Predictions of a model fitted to DFT for real and hypothetical materials (not calculations)

- Hf6BAs2 [P-62m]: ML-r2SCAN phonon-limited resistivity at 300 K 38 μΩ cm
- VPd4Pt [P2/m]: ML-r2SCAN phonon-limited resistivity at 300 K 24 μΩ cm
- InRhGa [Pnma]: ML-r2SCAN phonon-limited resistivity at 300 K 19 μΩ cm
- Y4Ga3Al [Pmm2]: ML-PBEsol + spin-orbit coupling phonon-limited resistivity at 300 K 64 μΩ cm
- ScMg6Ag [P-6m2]: ML-r2SCAN phonon-limited resistivity at 300 K 20 μΩ cm
- Sc2IrSi2 [C2/m]: ML-r2SCAN phonon-limited resistivity at 300 K 64 μΩ cm
- Bi2RuO7 [P1]: ML-r2SCAN phonon-limited resistivity at 300 K 100 μΩ cm
- PrRu3C2 [P6/mmm]: ML-r2SCAN phonon-limited resistivity at 300 K 41 μΩ cm